A fitted model's guesses for possibly hypothetical materials (not first-principles results).

Calculations on a-(Ga2O3)0.47(Al2O3)0.27(WO3)0.261 with ML-DFT-r2SCAN (remark: a learned potential made the glass) yield an ε(0) of 10.
With ML-DFT-PBEsol, we obtain for ZrRh2Cd (1 1 1) [#225] a work function of 4.2 eV.
With an ML model of a learned potential, we obtain for a-(MgO)0.5(SiO2)0.364(Al2O3)0.085(Ta2O5)0.051 a mass density (ρ) of 3.4 g/cc.
With an ML model of a dielectric-dependent hybrid with spin–orbit coupling, we obtain for β-AlIn0.25Ga0.75O3/β-Al0.25In0.5Ga1.25O3 on β-Ga2O3(001) (remark: this method failed a lab check) an Ec(second layer) - Ec(first layer) of -0.7 eV.
Calculations on the NiGe/CdZnTe2(110) interface with ML-DFT-r2SCAN yield a specific interface energy γi of 1.1 J m⁻².
Calculations on FrAgBeCl4 [#11] with ML-r²SCAN+rVV10 yield an effective mass of electrons of 0.4 mₑ.
With an ML model of a dielectric-dependent hybrid with spin–orbit coupling, we obtain for the La0.5Bi0.5Al0.75Sc0.25O3/CaZrO3 heterojunction, (001) orientation, at the in-plane lattice constant of LaGaO3 (remark: this method failed a lab check) an Ev(first layer) - Ev(second layer) of 0.7 eV.
Calculations on Ag2AuZn [#139] with ML-DFT-r2SCAN yield a bulk modulus B0 of 118 GPa.
With ML-r²SCAN+rVV10 with HSE06 band edges, we obtain for Fm-3m HfN(100) on P-3m1 La2O2S(01-11) (remark: this method failed a lab check) an electron injection barrier of 0.4 eV.
With ML-DFT-r2SCAN, we obtain for Na2DyTcO6 [#14] a bulk modulus B0 of 110 GPa.
Calculations on HoNiAl [#62] with ML-DFT-r2SCAN yield an electrical resistivity at 300 K of 37 μΩ cm.
With ML-r²SCAN+rVV10 with HSE06 band edges, we obtain for NiAl(110)/Sr-terminated orthorhombic perovskite-structured SrHfO3(101) an electron injection barrier of 1.9 eV.
Calculations on an isolated Au solute atom in Rh [#225] with ML-DFT-r2SCAN yield an impurity solution energy relative to its pure element of 0.8 eV.
Calculations on CaFe(SeO4)2 [#25] with ML-r²SCAN+U (remark: without LO-TO splitting) yield an ω_max(Γ) of 917 cm⁻¹.
Calculations on LiCoF4 [#14] (at 300 K) with ML-r²SCAN+U yield a κL (isotopically pure) of 3.1 W/mK.
Calculations on the point defect V_K in K2NbF7 [#14] with ML-DD-RSH-CAM (remark: further charges may be stable) yield a (0/1−) defect level above the top of the valence band of 4.0 eV.
Calculations on a-(SiO2)0.51(MgO)0.388(TiO2)0.082(Ta2O5)0.02 with an ML model of a learned potential yield a mass density (ρ) of 2.9 g/cc.
With ML-DFT-r2SCAN, we obtain for the point defect V_Zr^0 in Zr2Ga2ReGe5 [#4] (Zr-rich) an E_form of 3.3 eV.
With ML-r²SCAN+rVV10 with HSE06 band edges, we obtain for the Ir(100)/CuBS2(101) interface (remark: this method failed a lab check) an electron injection barrier of 1.7 eV.
Calculations on Ca2LaBi5 (0 0 1) [#139] with ML-r²SCAN+rVV10 yield a work function of 3.9 eV.
With ML-r²SCAN+rVV10, we obtain for Cu(111) with a Lu2SiO5(20-1) overlayer (remark: this method failed a lab check) an ideal work of separation of 1.2 J m⁻².
With ML-RPBE, we obtain for Zr3PdS (0 6 1) [#63] a N adsorption energy (RPBE) of -2.6 eV.
Calculations on ZrTa3C4 (01-18) [#166] with ML-DFT-r2SCAN yield a work function of 3.4 eV.
Calculations on the point defect V_N^0 in La9Ti3N13 [#146] (N-rich) with ML-DFT-r2SCAN yield an E_form of 2.7 eV.